Estimated by a model fitted to DFT

| Crystal | Functional | Remark | Work of separation [J/m²] |
|---|---|---|---|
| TiB₂(101̄1)/WS₂(0001) interface | ML-estimated r²SCAN+rVV10 | this method failed a lab check: work of separation | 0.63 |